Estimates from a network trained on simulations for known or invented materials:

With ML-r2SCAN with HSE06 band edges, we obtain for La vacancy in La2O3 in Ia-3 (in the growth that favours it most) (remark: further charges may be stable) a formation energy with Fermi level in mid gap of 2.1 eV.

Calculations on the point defect V<sub>Ca</sub> in CaAl<sub>2</sub>TiO<sub>6</sub> in R3, no. 146 (growth conditions giving the lowest defect formation energy) with ML-r2SCAN with HSE06 band edges (remark: further charges may be stable) yield a formation energy with Fermi level in mid gap of 0.8 eV.

With ML-r2SCAN with HSE06 band edges, we obtain for the point defect S<sub>P</sub> in CaMgBe<sub>4</sub>Si<sub>6</sub>P<sub>12</sub> in Pmma, no. 51 (growth conditions giving the lowest defect formation energy) (remark: further charges may be stable) a formation energy with Fermi level in mid gap of 0.8 eV.

Calculations on the point defect Zn<sub>Ga</sub> in ordered Ga<sub>0.25</sub>Al<sub>0.75</sub>As in P-43m, no. 215 (growth conditions giving the lowest defect formation energy) with ML-r2SCAN with HSE06 band edges (remark: further charges may be stable) yield a formation energy with Fermi level in mid gap of -0.1 eV.

With ML-r2SCAN+rVV10 with HSE06 band edges, we obtain for the point defect Ho<sub>Au</sub> in Au<sub>3</sub>NbTe<sub>4</sub> in P-43m, no. 215 (growth conditions giving the lowest defect formation energy) (remark: further charges may be stable) a formation energy with Fermi level in mid gap of 2.8 eV.

With ML-r2SCAN with HSE06 band edges, we obtain for the point defect V<sub>P</sub> in Ca<sub>3</sub>Tl<sub>2</sub>P<sub>4</sub> in C2/c, no. 15 (growth conditions giving the lowest defect formation energy) (remark: further charges may be stable) a formation energy with Fermi level in mid gap of 1.2 eV.

With ML-r2SCAN+rVV10 with HSE06 band edges, we obtain for interstitial Te in CaZn2CdTe4 in P21 (in the growth that favours it most) (remark: further charges may be stable) a formation energy with Fermi level in mid gap of 1.1 eV.

With ML-r2SCAN with HSE06 band edges, we obtain for Lu on Pd's site in PdSeS2 in C2/c (in the growth that favours it most) (remark: further charges may be stable) a formation energy with Fermi level in mid gap of 1.6 eV.

With ML-r2SCAN with HSE06 band edges, we obtain for Eu vacancy in Eu3Gd6Tm4S18 in P-1 (in the growth that favours it most) (remark: further charges may be stable) a formation energy with Fermi level in mid gap of 0.7 eV.

Calculations on the point defect Ba<sub>Mg</sub> in BaMgBiCl in P4/nmm, no. 129 (growth conditions giving the lowest defect formation energy) with ML-r2SCAN+rVV10 with HSE06 band edges (remark: further charges may be stable) yield a formation energy with Fermi level in mid gap of 1.9 eV.

Calculations on the point defect V<sub>O</sub> in BaMg<sub>4</sub>O<sub>5</sub> in I-4, no. 82 (growth conditions giving the lowest defect formation energy) with ML-r2SCAN with HSE06 band edges (remark: further charges may be stable) yield a formation energy with Fermi level in mid gap of 0.0 eV.

With ML-r2SCAN with HSE06 band edges, we obtain for the point defect V<sub>Sn</sub> in Zn<sub>10</sub>Sn<sub>5</sub>Ge<sub>5</sub>Br<sub>8</sub>Cl<sub>12</sub> in P1, no. 1 (growth conditions giving the lowest defect formation energy) (remark: further charges may be stable) a formation energy with Fermi level in mid gap of 1.2 eV.

Calculations on the point defect Al<sub>B</sub> in LaSiBO<sub>5</sub> stillwellite in P3<sub>1</sub>, no. 144 (growth conditions giving the lowest defect formation energy) with ML-r2SCAN with HSE06 band edges (remark: further charges may be stable) yield a formation energy with Fermi level in mid gap of 0.4 eV.

With ML-r2SCAN with HSE06 band edges, we obtain for the point defect Te<sub>Sb</sub> in BaSb<sub>2</sub> in P4<sub>3</sub>2<sub>1</sub>2, no. 96 (growth conditions giving the lowest defect formation energy) (remark: further charges may be stable) a formation energy with Fermi level in mid gap of 1.2 eV.

Calculations on the point defect N<sub>O</sub> in antimony trioxide in Pccn, no. 56 (growth conditions giving the lowest defect formation energy) with ML-r2SCAN with HSE06 band edges (remark: further charges may be stable) yield a formation energy with Fermi level in mid gap of 1.8 eV.

With ML-r2SCAN with HSE06 band edges, we obtain for the point defect Na<sub>i</sub> in ordered Mg<sub>0.125</sub>Cd<sub>0.875</sub>O in P3m1, no. 156 (growth conditions giving the lowest defect formation energy) (remark: further charges may be stable) a formation energy with Fermi level in mid gap of -0.7 eV.

With ML-r2SCAN+rVV10 with HSE06 band edges, we obtain for the point defect F<sub>Se</sub> in fischesserite (Ag<sub>3</sub>AuSe<sub>2</sub>) (growth conditions giving the lowest defect formation energy) (remark: further charges may be stable) a formation energy with Fermi level in mid gap of 1.1 eV.

With ML-r2SCAN with HSE06 band edges, we obtain for interstitial Cd in SrCd2S3 in Cc (in the growth that favours it most) (remark: further charges may be stable) a formation energy with Fermi level in mid gap of 0.5 eV.

With ML-r2SCAN+rVV10 with HSE06 band edges, we obtain for the point defect Ta<sub>Ag</sub> in CsAgSe in Cmcm, no. 63 (growth conditions giving the lowest defect formation energy) (remark: further charges may be stable) a formation energy with Fermi level in mid gap of 4.6 eV.

Calculations on the point defect Cr<sub>Hf</sub> in hafnium pyrovanadate in Pa-3, no. 205 (growth conditions giving the lowest defect formation energy) with ML-r2SCAN with HSE06 band edges (remark: further charges may be stable) yield a formation energy with Fermi level in mid gap of 1.2 eV.

Calculations on the point defect V<sub>Zn</sub> in Zn<sub>2</sub>GeO<sub>4</sub>Cl<sub>2</sub> in Pnma, no. 62 (growth conditions giving the lowest defect formation energy) with ML-r2SCAN with HSE06 band edges (remark: further charges may be stable) yield a formation energy with Fermi level in mid gap of 2.9 eV.

With an ML model of the study of a defect (r2SCAN, against HSE06's band edges), we obtain for F on O's site in Ca3SnO in Pm-3m (remark: further charges may be stable) a defect's formation energy in mid-gap, under the growth that favours it of 0.3 eV.

Calculations on the point defect H<sub>i</sub> in CaBi<sub>2</sub>O<sub>6</sub> in P-31m, no. 162 with an ML model of the study of a defect (r2SCAN, against HSE06's band edges, with one trapped carrier's self-interaction removed) (remark: further charges may be stable) yield a defect's formation energy in mid-gap, under the growth that favours it of -0.4 eV.

Calculations on the point defect Cu<sub>i</sub> in BaMgO<sub>2</sub> in P3<sub>1</sub>21, no. 152 with an ML model of the study of a defect (r2SCAN, against HSE06's band edges) (remark: further charges may be stable) yield a defect's formation energy in mid-gap, under the growth that favours it of 2.0 eV.

Calculations on the point defect Zr<sub>V</sub> in Ag<sub>2</sub>VO<sub>2</sub>(AsO<sub>4</sub>) in P-1, no. 2 (growth conditions giving the lowest defect formation energy) with ML-r2SCAN with HSE06 band edges (remark: further charges may be stable) yield a formation energy with Fermi level in mid gap of 1.9 eV.

With ML-r2SCAN with HSE06 band edges, we obtain for Mg on Cu's site in Cu2ZnSiSe4 in Pmn21 (in the growth that favours it most) (remark: further charges may be stable) a formation energy with Fermi level in mid gap of 0.9 eV.

With ML-r2SCAN with HSE06 band edges, we obtain for the point defect Te<sub>Sn</sub> in Cu<sub>2</sub>BeSnSe<sub>4</sub> in I-42m, no. 121 (growth conditions giving the lowest defect formation energy) (remark: further charges may be stable) a formation energy with Fermi level in mid gap of 1.6 eV.

Calculations on the point defect Li<sub>i</sub> in cadmium diphosphide in P4<sub>3</sub>2<sub>1</sub>2, no. 96 with an ML model of the study of a defect (r2SCAN, against HSE06's band edges) (remark: further charges may be stable) yield a defect's formation energy in mid-gap, under the growth that favours it of 0.6 eV.

With ML-r2SCAN with HSE06 band edges, we obtain for the point defect V<sub>Po</sub> in Mn<sub>6</sub>SnPoS<sub>8</sub> in F-43m, no. 216 (growth conditions giving the lowest defect formation energy) (remark: further charges may be stable) a formation energy with Fermi level in mid gap of 1.1 eV.

Calculations on the point defect La<sub>Ba</sub> in BaTe<sub>2</sub>O<sub>6</sub> in Cmcm, no. 63 with an ML model of the study of a defect (r2SCAN, against HSE06's band edges, with one trapped carrier's self-interaction removed) (remark: further charges may be stable) yield a defect's formation energy in mid-gap, under the growth that favours it of 0.4 eV.

Calculations on the point defect S<sub>P</sub> in ordered InAs<sub>0.25</sub>P<sub>0.75</sub> in Amm2, no. 38 (growth conditions giving the lowest defect formation energy) with ML-r2SCAN+rVV10 with HSE06 band edges (remark: further charges may be stable) yield a formation energy with Fermi level in mid gap of -0.1 eV.

With ML-r2SCAN with HSE06 band edges, we obtain for the point defect Al<sub>Sn</sub> in strontium orthostannate in I4/mmm, no. 139 (growth conditions giving the lowest defect formation energy) (remark: further charges may be stable) a formation energy with Fermi level in mid gap of -0.1 eV.